Approximate values: calculated results with some random noise added.

If you need the work of separation for a cubic ThN (100)/monoclinic SrAl4O7 (001) junction (remark: this method failed a lab check: work of separation), approximate r²SCAN+rVV10 gives 2.06 J/m².
Next is B solute in Ti at 800 K, where approximate DFT (r2SCAN) puts the segregation energy at the deepest site at -0.80 eV.
What does approximate HSE06+SOC give for the electron barrier from the first layer into the second of Si0.71875Ge0.28125/Si0.875Ge0.125 on Si(001)? about 0.03 eV.
When LaOBr on PtSe2 is treated with approximate r²SCAN+rVV10 with HSE06 band edges, the electron barrier from the lower sheet into the upper is 1.3 eV.
